compound & space group & theory & lowest bare plasma energy over all polarisations [eV] \\
\hline
RbKPdAs & Ama2 & ML-r²SCAN+rVV10 & 0.5 \\
intermetallic MnIrMo2 & #123 & ML-r2SCAN meta-GGA & 4.9 \\
Cu4Si7Ge & #129 & ML-r2SCAN meta-GGA & 3.0 \\
BaTa6Fe5Ir2Rh5 & P4/mmm & ML-r2SCAN meta-GGA & 1.1 \\
yttrium rhodium silicide Y2RhSi6 & #55 & ML-r2SCAN meta-GGA & 1.8 \\
NpVSiGeTe4 & #1 & ML-r²SCAN+rVV10 & 0.7 \\
Sc4Pt2Zn & R-3m & ML-r2SCAN meta-GGA & 2.8 \\
CoRh2Al4 & P4/mmm & ML-r2SCAN meta-GGA & 4.1 \\